ordered BaSe0.75S0.25 (Pmn2_1, #31), selenium interstitial, at the chemical potential limit most favorable to the defect by ML-r2SCAN+rVV10 with HSE06 band edges (remark: further charges may be stable) -> defect formation energy at mid-gap 1.0 eV
Sc4Ag2ZnGa (R-3m) by ML-r²SCAN -> plasma frequency 3.8 eV
NiV9O15 (P-1, #2) by ML-r2SCAN+rVV10 -> ΔE_f -2.5 eV per atom
Tc3Rh/a-SiO2 by ML-r²SCAN (remark: a learned potential made the glass) -> ideal work of separation with unrelaxed surfaces 1.1 J/m²
Ba4Be4Ge19 (R3c, #161) by ML-r2SCAN, quasi-harmonic to first order -> r2SCAN-calculated average linear thermal expansivity at room temperature 11 ×10⁻⁶ K⁻¹
LaYNi8Ti2 (P6/mmm) by ML-r²SCAN -> incompressibility 146 GPa
SiGe3 covered by a-Si2Tm2O7 by ML-r2SCAN with hybrid band edges (remark: a learned potential made the glass; this method failed a lab check; 4f levels left out) -> CBO (Si2Tm2O7 minus SiGe3) 3.1 eV
Sc3B5Sb (R-3m) by ML-r²SCAN -> incompressibility 141 GPa
Cd2Al5Si2As9 (C222, #21) by ML-HSE -> ΔE_f -0.4 eV per atom
Cu(Au) alloy at 850 K by ML-r²SCAN -> segregation free energy at grain boundaries (ΔF_seg) -0.3 eV
Al4GeSb2Te (001) (I-42m, #121), from the bulk band edges by ML-r2SCAN+rVV10 -> valence band maximum below the vacuum level 5.3 eV
MgFeTe2 (R3m) by ML-r²SCAN -> directionally averaged lattice thermal conductivity κ_l at room temperature for a monoisotopic composition (Peierls–Boltzmann equation, r2SCAN) 6 W m⁻¹ K⁻¹
SrGd4SiC6 (P1) by ML-r2SCAN, from the Fermi surface -> average plasma frequency ω_p 1.4 eV
lead (111)/barium fluoride (111) stack by ML-r2SCAN+rVV10 with HSE06 band edges -> E_c − E_F at the interface 3.4 eV
GeAs (P6_3/m, #176), neutral vacancy on the arsenic sublattice, As-rich growth conditions by ML-r2SCAN+rVV10 -> energy of formation 2.1 eV
a-Al25B50Hf12Si13 by ML-r²SCAN (remark: a learned potential made the glass) -> ΔE_f -0.2 eV per atom